Output of a DFT surrogate for materials that may not exist (not calculations)

Ti4ZnAl5 [P4/m] was studied in ML-DFT-r2SCAN, where its plasma energy equals 3.23 eV.

Within ML-r2SCAN+D4, Ga2Te3 [Cc] (temperature: 300) is found to have a Tr(κL)/3 of the isotopically pure material at 300 K (BTE, r2SCAN functional) of 3.3 W/(m K).

amorphous Nb62Si38 oxide was studied in ML-r2SCAN+rVV10 (remark: a learned potential made the glass), where its E-modulus equals 59 GPa.

C22H30N4O6 [P-1] was studied in ML-r2SCAN+rVV10, where its hole effective mass mp* equals 10.5 m₀.

monolayer arsenene in contact with Ni (111) was studied in ML-r2SCAN+rVV10, where its Wad (unrelaxed) equals 1.70 J m-2.

CaFe2O4-type SrY2O4 (001) on a tetragonal AlInP2 (001) [zincblende (100)] substrate was studied in ML-r2SCAN+rVV10 (remark: this method failed a lab check), where its ideal work of separation equals 0.98 J m-2.

Within ML-DFT-r2SCAN, a stack with a mixed oxide of cesium (75%) and holmium (25%) between amorphous SiO2 and amorphous HfO2 (remark: a learned potential made the glass; this method failed a lab check; the HfO2 is largely crystalline) is found to have a Vth change of -1.754 V.

Within ML-DFT-r2SCAN, HfO2 with a NiMo overlayer (remark: a learned potential made the glass) is found to have a W_sep (unrelaxed) of 2.37 J m-2.

Within ML-r2SCAN with HSE06 band edges, CuS on AlGaN2(10-10) (remark: this method failed a lab check) is found to have an electron injection barrier of 2.15 eV.

Within ML-DFT-r2SCAN, amorphous Zn36In33Ga31 oxide (remark: a learned potential made the glass) is found to have a dielectric constant κ (static) of 13.7.

Within ML-r2SCAN+rVV10 with HSE06 band edges, cubic MgAu (110) on TiO2 (110) (P42/mnm) (remark: this method failed a lab check) is found to have an electron injection barrier of 0.42 eV.

Si migration by the interstitial mechanism in YRuSi2 [P21/m] (path: the easiest) was studied in ML-r2SCAN on a learned potential's paths, where its E_mig equals 0.75 eV.

Within ML-r2SCAN+rVV10, layered hexagonal MgMoN2 (10-12) on an orthorhombic Si2CN4 (100) substrate (remark: this method failed a lab check) is found to have an ideal work of separation of 1.78 J m-2.

Within ML-r2SCAN+D3, amorphous germanium-arsenic-selenium (32 at.% Ge, 8 at.% As and 60 at.% Se) (remark: a learned potential made the glass) is found to have a ΔE_form of -0.14 eV per atom.

SrYCuTeSe2 [Cmcm] was studied in ML-r2SCAN+rVV10, where its CBM effective mass equals 0.67 m₀.

TiTa3C2 [P-3m1] was studied in ML-DFT-r2SCAN, where its plasma energy equals 3.06 eV.

Within ML-r2SCAN+rVV10 with HSE06 band edges, a film of TiN (001) on thortveitite-type Y2Si2O7 (110) is found to have an electron injection barrier of 1.72 eV.

Within ML-DFT-HSE06, Cs3Ba2HgSbAs2Se9 [P-1] is found to have a predicted band gap of 2.22 eV.

Within ML-r2SCAN+rVV10, a film of Re (0001) on rutile-type SnO2 (101) (remark: this method failed a lab check) is found to have an ideal work of separation of 2.68 J m-2.

Within ML-r2SCAN+rVV10, the LiBiTeSe (10-14) surface [R3m] is found to have a surface energy per unit area of 0.41 J m-2.

N replacing Te in CdZnTe2 [R3m] (in the growth that favours it most) was studied in ML-r2SCAN+rVV10 with HSE06 band edges (remark: further charges may be stable), where its defect formation energy with EF halfway between the VBM and CBM equals 2.03 eV.

the Sc2CoFeO6 (010) surface [P21/c] (from the bulk band edges) was studied in ML-r2SCAN+U, where its E_vac − E_VBM equals 6.56 eV.

Within ML-DFT-r2SCAN, the Ta4Cr3 (110) surface [P4/mmm] is found to have a vacuum work function of 4.72 eV.

Mg2ZnF6 [Pnnm] was studied in ML-DFT-r2SCAN, where its static dielectric constant ε0 equals 5.37.